crystal	symmetry	system	functional	remark	result
AsNb2O6Ti	No. 146	-	ML-r²SCAN+U	-	hole eff. mass 4 m0
melt-quenched amorphous ZnO-SiO2 (molar ratio 84:16)	-	-	ML-r2SCAN meta-GGA	a learned potential made the glass	zero-frequency dielectric constant 11
CaMg2Si2	No. 139	-	ML-r2SCAN meta-GGA	-	bulk resistivity at room temperature 35 μΩ cm
Y3Al on amorphous ZrO2	-	-	ML-r2SCAN meta-GGA	a learned potential made the glass; this method failed a lab check	Φ_m,eff 3.6 eV
GeSi5Ti2 (1 3 1) surface	No. 65	-	ML-r2SCAN meta-GGA	-	surface energy γ 1.4 J/m2
InSe3Y	No. 12	Y-on-In antisite (YIn), in the growth environment that most promotes this defect	ML-r²SCAN+rVV10 with HSE06 band edges	further charges may be stable	defect formation energy at mid-gap 0.4 eV
Cs2N4O14U	No. 156	-	ML-r²SCAN, quasi-harmonic to first order	-	r²SCAN orientation-averaged coefficient of linear thermal expansion at 300 K 28 ppm/K
NiAl (110)/MgSiN2 (010) (β-NaFeO2 type) stack	-	-	ML-r²SCAN+rVV10	this method failed a lab check	work of separation 1.7 J/m2
Cd3HgS4	No. 31	N substitutional on S (NS)	an ML model of the study of a defect (r²SCAN+rVV10, against HSE06's band edges)	further charges may be stable	defect formation energy at mid-gap under the most favorable growth conditions 4.1 eV
Cl6Li2Pu	No. 186	-	ML-r²SCAN+rVV10	-	CBM effective mass 20 m0
In0.0625Al0.9375N/GaN on GaN(10−10)	-	-	ML-HSE06+SOC	this method failed a lab check	conduction-band offset (GaN minus In0.0625Al0.9375N) -0.8 eV
amorphous Si35Ga24Se41	-	-	ML-r²SCAN+D3	a learned potential made the glass	E_form -0.3 eV atom⁻¹
CCu2Se3	No. 2	-	ML-r²SCAN, quasi-harmonic to first order	-	r²SCAN orientation-averaged coefficient of linear thermal expansion at 300 K 18 ppm/K
C7H10O5	No. 1	-	ML-r2SCAN meta-GGA	-	bulk modulus K 14 GPa
melt-quenched amorphous SiO2-Al2O3-Y2O3 (molar ratio 58.2:28.4:13.5)	-	-	ML-HSE06 hybrid DFT	a learned potential made the glass	predicted band gap (tail states included) 5.7 eV
BC17Ca3	No. 38	B/C site exchange, charge: 0	ML-r2SCAN meta-GGA	-	defect formation energy E_form of a closely spaced antisite pair 0.1 eV
AlLa3Lu3O12Sc	No. 1	calculated at 300 K	ML-r2SCAN meta-GGA	-	isotopically pure lattice thermal conductivity 3.0 W m-1 K-1
BaMg2O3 (01-12) surface	No. 164	-	ML-r2SCAN meta-GGA	-	surface energy γ 0.3 J/m2
F-43m LiAlSi(110) on Pm-3m CsBr(110)	-	-	ML-r²SCAN+rVV10 with HSE06 band edges	-	valence-band offset (LiAlSi minus CsBr) 3.8 eV
KTa0.5Nb0.5O3/KNbO3 on KNbO3(001)	-	-	an ML model of a dielectric-dependent hybrid+SOC	this method failed a lab check	conduction-band offset (KNbO3 minus KTa0.5Nb0.5O3) -0.3 eV
O6ScTaZn2	No. 14	-	ML-r2SCAN meta-GGA	-	bulk modulus K 194 GPa
GaPdSc4Ti2	No. 166	-	ML-r2SCAN meta-GGA	-	modulus of rigidity (G) 42 GPa
Sc2HfMg6	P42/mnm	-	ML-r2SCAN meta-GGA	-	modulus of rigidity (G) 29 GPa
FeMgO2	No. 59	-	ML-r²SCAN+U	-	predicted VBM–CBM gap 2.5 eV